Estimated by a model fitted to DFT

Crystal & Theory & Remark & Ideal work of separation [J/m^2] \\
\hline
cubic LaNi$_{2}$(100)/SiO$_{2}$(100) [I$\bar{4}$2d] interface & ML-estimated r²SCAN+rVV10 & this method failed a lab check: work of separation & 2.77 \\
trigonal Er$_{2}$O$_{2}$Se(0001)/cubic BAs(111)B interface & ML-estimated r²SCAN+rVV10 & - & 1.46 \\
interface between W(110) and Bi$_{2}$O$_{3}$($\bar{1}$01) & ML-estimated r²SCAN+rVV10 & this method failed a lab check: a work of adhesion's change between two substrates & 2.14 \\
cubic LaMg(100)/monoclinic As$_{2}$Te$_{3}$(100) interface & ML-estimated r²SCAN+rVV10 & this method failed a lab check: work of separation & 2.38 \\
wurtzite-stannite Cu$_{2}$MgSiS$_{4}$(010)/emplectite BiCuS$_{2}$(001) interface & ML-estimated r²SCAN+rVV10 & - & 0.79 \\
interface between Hf(0001) and Pb-terminated PbTiO$_{3}$(100) & ML-estimated r²SCAN+rVV10 & this method failed a lab check: a work of adhesion's change between two substrates & 1.82 \\
tetragonal CoSn$_{2}$(101)/hexagonal NdGa$_{2}$(10$\bar{1}$2) interface & ML-estimated r²SCAN+rVV10 & - & 2.01 \\
tetragonal NbTe$_{4}$(100)/cubic Mo$_{3}$Ga(110) interface & ML-estimated r²SCAN+rVV10 & - & 2.63 \\